Surrogate-model predictions

[surrogate r2SCAN+rVV10] SiTe₂ (0001) [P-3m1]/MnPt (110) [P4/mmm]: ideal work of separation (W_sep) = 1.8 J/m²
[surrogate r2SCAN+rVV10] LaMg (110) [Pm-3m]/NbP (001) [I4₁md]: ideal work of separation (W_sep) = 3.3 J/m²
[surrogate r2SCAN+rVV10] P21/m TiS3(001) on Pnma LaYO3(001): ideal work of separation (W_sep) = 0.6 J/m²
[surrogate r2SCAN+rVV10] Pm-3m TbMg(110) on Pnma GdGaO3(100) (remark: this method failed a lab check: work of separation): ideal work of separation (W_sep) = 1.9 J/m²
[surrogate r2SCAN+rVV10] ZnSnAs₂ (110) [I-42d]/Ca₂PI (10-14) [R-3m]: ideal work of separation (W_sep) = 0.7 J/m²
[surrogate r2SCAN+rVV10] Ba₃In₂O₆ (001) [I4/mmm]/Ag₃PO₄ (100) [P-43n]: ideal work of separation (W_sep) = 1.1 J/m²
[surrogate r2SCAN+rVV10] P63/mmc Lu(10-10) on Pm-3m HoRh(110): ideal work of separation (W_sep) = 2.8 J/m²
[surrogate r2SCAN+rVV10] CoGa (110) [Pm-3m]/SnTe (110) [Fm-3m] (remark: this method failed a lab check: work of separation): ideal work of separation (W_sep) = 1 J/m²
[surrogate r2SCAN+rVV10] NdCd (100) [Pm-3m]/NaTmS₂ (10-14) [R-3m] (remark: this method failed a lab check: work of separation): ideal work of separation (W_sep) = 1.8 J/m²
[surrogate r2SCAN+rVV10] TaGe₂ (0001) [P6₂22]/Li₂O (111) [Fm-3m] (remark: this method failed a lab check: work of separation): ideal work of separation (W_sep) = 1 J/m²
[surrogate r2SCAN+rVV10] YSi₂ (001) [I4₁/amd]/Lu (0001) [P6₃/mmc]: ideal work of separation (W_sep) = 3 J/m²
[surrogate r2SCAN+rVV10] Li₂S (110) [Fm-3m]/LaCrO₃ (100) [Pnma]: ideal work of separation (W_sep) = 1.7 J/m²
[surrogate r2SCAN+rVV10] V (110) deposited on CaWO₄ (112) (remark: this method failed a lab check: a work of adhesion's change between two substrates): separation work = 1.7 J/m²
[surrogate r2SCAN+rVV10] ZrSi₂ (001) [Cmcm]/Ba₂NF (01-12) [R-3m] (remark: this method failed a lab check: work of separation): ideal work of separation (W_sep) = 0.5 J/m²
[surrogate r2SCAN+rVV10] Sr (111) deposited on B-terminated TaB₂ (0001) (remark: this method has passed no lab check, and failed one on pairs that react): separation work = 2.6 J/m²
[surrogate r2SCAN+rVV10] LiPd (10-10) [P-6m2]/LaCuO₃ (11-20) [R-3c]: ideal work of separation (W_sep) = 2.4 J/m²